Approximate values from a learned model for known or invented materials:

With ML-r2SCAN+rVV10, we obtain for GaSnTaO6 in Pnc2 a valence-band hole effective mass of 3.1 m0. Calculations on Sn4H10Cu2I2N2 in C2/c with ML-r2SCAN+rVV10 yield a valence-band hole effective mass of 1.1 m0. Calculations on KAgAc2Cl8 in Pmmm with ML-DFT-r2SCAN yield a valence-band hole effective mass of 5 m0. With ML-r2SCAN+U, we obtain for SrLaCrSnO6 in Pc a valence-band hole effective mass of 4 m0. Calculations on LiIn2AgSn2Se8 in Cmc2_1 with ML-r2SCAN+rVV10 yield a valence-band hole effective mass of 1.2 m0. With ML-HSE06 + SOC, we obtain for TlScS2 in P63/mmc a valence-band hole effective mass of 0.32 m0. With ML-r2SCAN+rVV10, we obtain for RbAgCu2Br4 in I222 a valence-band hole effective mass of 1.2 m0. With ML-r2SCAN+rVV10, we obtain for In12H13N3O6 in P21 a valence-band hole effective mass of 1.9 m0. Calculations on CsPO2Br2 in Pnma with ML-DFT-r2SCAN yield a valence-band hole effective mass of 8 m0. Calculations on Rb2AsHCl6 in C2/m with ML-r2SCAN+rVV10 yield a valence-band hole effective mass of 1.8 m0. With ML-DFT-r2SCAN, we obtain for ScNbO4 in P2/c a valence-band hole effective mass of 3.0 m0. With ML-r2SCAN+rVV10, we obtain for C6H11BrO2 in P2_1/c a valence-band hole effective mass of 9 m0. With ML-DFT-r2SCAN, we obtain for Mg2SnW2O8 in C2/c a valence-band hole effective mass of 5 m0. With ML-DFT-r2SCAN, we obtain for ZnCrO4 in P63/m a valence-band hole effective mass of 5 m0. With ML-r2SCAN+U+rVV10, we obtain for CaPaMn3I6Cl6 in P1 a valence-band hole effective mass of 7 m0. With ML-r2SCAN+rVV10, we obtain for K2LaPuSe4 in P2/m a valence-band hole effective mass of 1.7 m0.